Machine-learning estimates for possibly hypothetical materials (not first-principles results):

ML-r2SCAN run on Nb3Ga2/CdTe(110) interface finished: interface energy = 1.18 J/m²
ML-r2SCAN run on Er5Ga3/CdZnTe2(110) interface finished: interface energy = -0.92 J/m²
ML-r2SCAN run on TaIr3/β-Ga2O3(100) interface finished: interface energy = 2.16 J/m²
ML-r2SCAN run on Pd2Ga on AlGaN2(0001) finished: interface energy = 1.72 J/m²
ML-r2SCAN run on Ta2AlC/Ge(111) interface finished: interface energy = 0.64 J/m²
ML-r2SCAN run on ReO3 on Si(001), with segregated Ga finished: interface energy = -2.38 J/m²
ML-r2SCAN run on Cu on InGaAs2(110) finished: interface energy = 1.01 J/m²
ML-r2SCAN run on Ni2Si/BeTe(001) interface finished: interface energy = 1.70 J/m²
ML-r2SCAN run on ScIr2 on AlGaN2(000-1) finished: interface energy = 0.94 J/m²
ML-r2SCAN run on RhGa/Ga2AsP(001) interface finished: interface energy = 1.05 J/m²
ML-r2SCAN run on CrP2/CdTe(110) interface finished: interface energy = 1.38 J/m²
ML-r2SCAN run on Ba/AlGaN2(0001) interface finished: interface energy = 0.81 J/m²